Formula & Space group & Functional & Result \\
\hline
Fe2P3Ru8Sn2Ti5 & No. 12 & ML-r²SCAN+rVV10, quasi-harmonic to first order & r²SCAN orientation-averaged coefficient of linear thermal expansion at 300 K 7.3 ppm/K \\
Ir3MgMn2 & No. 123 & ML-DFT (r2SCAN) & shear modulus 111 GPa \\